Neural-network predictions for real and hypothetical materials (not simulated directly)

Within ML-r2SCAN+rVV10, Sr3LaP3 (space group Pnma) (at 300 K) is found to have a monoisotopic lattice thermal conductivity of 1.73 W m⁻¹ K⁻¹.